monoclinic Li2BeSiS4 in Pc, #7 / ML-r2SCAN+rVV10 / shear modulus G 28 GPa